Surrogate-model predictions

compound; case; functional; result
polar orthorhombic HfO2; first-neighbour pair formed by Cu at an interstitial site and Nb substituting for Hf; ML-estimated HSE06; binding energy (positive if they attract) (Fermi level at mid-gap) 0.19 eV
zinc-blende GaAs; nitrogen atom occupying an arsenic site beside cadmium substituting for gallium; ML-estimated HSE06; binding energy (positive if they attract) (Cd_Ga(-1) + N_As(0) → Cd_Ga–N_As(-1)) 0.49 eV